crystal  method  VBM of AgCd2GaS4 relative to Ga2AsP [eV]
Pmn21 AgCd2GaS4 (100)/P-4m2 Ga2AsP (100) [zincblende (110)] heterostructure  ML-r²SCAN+rVV10 with HSE06 band edges  -1.1